Predictions of a model fitted to DFT for possibly hypothetical materials (not first-principles results):

We ran ML-r²SCAN+rVV10 on Pnma NiSi(111) on P3121 BaZnO2(10-10) and found that its interface dipole is 1.48 eV.
When Ho<sub>2</sub>O<sub>3</sub>(100)/trigonal SiO<sub>2</sub>(01-11) is calculated with ML-r²SCAN+rVV10, the interface dipole is -2.24 eV.
We ran ML-r²SCAN+rVV10 on LuVO<sub>4</sub>(100)/GaAs(111)B and found that its interface dipole is -0.34 eV.
We ran ML-r²SCAN+rVV10 on ZnSe(111)A/MgO(100) and found that its interface dipole is 1.27 eV.
We ran ML-r²SCAN+rVV10 on VH<sub>2</sub>(111)/ZnTe(110) and found that its interface dipole is 0.09 eV.
When LaSeF(10-10)/K<sub>2</sub>Se<sub>3</sub>(100) is calculated with ML-r²SCAN+rVV10, the interface dipole is -0.15 eV.
When AlAs(110)/Ba<sub>3</sub>As<sub>2</sub>O<sub>8</sub>(01-12) is calculated with ML-r²SCAN+rVV10, the interface dipole is 2.10 eV.
When RbN<sub>3</sub>(112)/CdSiAs<sub>2</sub>(101) is calculated with ML-r²SCAN+rVV10, the interface dipole is -1.52 eV.